Approximate values: calculated results with some random noise added.

The predicted association energy (> 0 is attractive) for neutral defects for the $\mathrm{F_{i}}$–$\mathrm{O_{C}}$ complex in 4H-SiC (P6$_3$mc), using approximate hybrid DFT (HSE06), is about 4.59 eV.
At the approximate hybrid DFT (HSE06) level, the association energy (> 0 is attractive) for neutral defects for the $\mathrm{O_{i}}$–$\mathrm{Sn_{Ge}}$ complex in zincblende SiGe (long-range-ordered alloy) (remark: Sn_Ge–O_i(0) can rearrange into a lower defect; Sn_Ge(0) can rearrange into a lower defect) is about -0.46 eV.
Checked the approximate hybrid DFT (HSE06) association energy (> 0 is attractive) for neutral defects for Al on Zn's site next to F on O's site in InGaZnO4 (P2/m, an ordered alloy) and got about -0.43 eV.
Question: For Ga on Sn's site next to K on Sn's site in α-SnO (P4/nmm), what is the association energy (> 0 is attractive) for neutral defects in approximate hybrid DFT (HSE06)? Answer: about 0.6 eV.
In this work, the association energy (> 0 is attractive) for neutral defects for the $\mathrm{H_{i}}$–$\mathrm{Mg_{Si}}$ complex in β-Si$_3$N$_4$ (P6$_3$/m) at the approximate hybrid DFT (HSE06) level is about 5.06 eV.
The association energy (> 0 is attractive) for neutral defects for the $\mathrm{Y_{Zr}}$–$\mathrm{C_{O}}$ complex in HfZrO$_4$ (Pc, long-range-ordered alloy), according to approximate hybrid DFT (HSE06), is 2.61 eV.
In the case of Al on Ga's site next to interstitial Li in wurtzite GaN (P63mc), the association energy (> 0 is attractive) for neutral defects from approximate hybrid DFT (HSE06) is about -0.03 eV.
For the $\mathrm{Se_{Si}}$–$\mathrm{Bi_{Si}}$ complex in Si-I, the association energy (> 0 is attractive) for neutral defects expected from approximate hybrid DFT (HSE06) is about 1.17 eV.
Note on Zr on Ga's site next to interstitial O in β-Ga2O3 (C2/m): association energy (> 0 is attractive) for neutral defects with approximate hybrid DFT (HSE06) is about 2.33 eV.
The approximate hybrid DFT (HSE06) result for the association energy (> 0 is attractive) for neutral defects of Al on Hf's site next to a vacancy of O in monoclinic HfO2 (P21/c) is 3.72 eV.
Our approximate hybrid DFT (HSE06) estimate of the association energy (> 0 is attractive) for neutral defects for the $\mathrm{Si_{Al}}$–$\mathrm{Be_{Al}}$ complex in zincblende AlAs is about 2.35 eV.
For the $\mathrm{V_{Ga}}$–$\mathrm{Cd_{Ga}}$ complex in cubic GaP (remark: Cd_Ga–v_Ga(0) can rearrange into a lower defect; the host may rearrange around Cd_Ga–v_Ga(0); Cd_Ga–v_Ga can rearrange into a lower defect; v_Ga can rearrange into a lower defect), approximate hybrid DFT (HSE06) gives the association energy (> 0 is attractive) for neutral defects as 1.83 eV.
If you need the association energy (> 0 is attractive) for neutral defects for B on Ga's site next to Mg on Ga's site in wurtzite GaN (P63mc), approximate hybrid DFT (HSE06) gives about 0.62 eV.
In the approximate hybrid DFT (HSE06) description of the $\mathrm{C_{i}}$–$\mathrm{Ti_{Si}}$ complex in 4H-SiC, the association energy (> 0 is attractive) for neutral defects is 1.49 eV.
The approximate hybrid DFT (HSE06) association energy (> 0 is attractive) for neutral defects for the $\mathrm{V_{O}}$–$\mathrm{B_{Mg}}$ complex in MgO (Fm$\bar{3}$m) (remark: B_Mg–v_O can rearrange into a lower defect) is about 0.7 eV.
In the case of the $\mathrm{Sn_{Ge}}$–$\mathrm{As_{Si}}$ complex in zincblende SiGe (F$\bar{4}$3m, long-range-ordered alloy) (remark: As_Si–Sn_Ge(+1) can rearrange into a lower defect; Sn_Ge(0) can rearrange into a lower defect), the association energy (> 0 is attractive) for neutral defects from approximate hybrid DFT (HSE06) is -0.14 eV.
